| compound | symmetry | theory | reflectance (633 nm) [%] |
|---|---|---|---|
| rhombohedral Mg1 Sc1 Te2 | #160 | ML-r2SCAN+rVV10 | 22.3 |
| orthorhombic Ca1 Y1 Zn3 | #63 | ML-r²SCAN | 70.8 |
| hexagonal Ag3 Cu2 La1 | #191 | ML-r²SCAN | 67.6 |
| hexagonal Cu2 Ga1 Sr1 | #194 | ML-r²SCAN | 65.5 |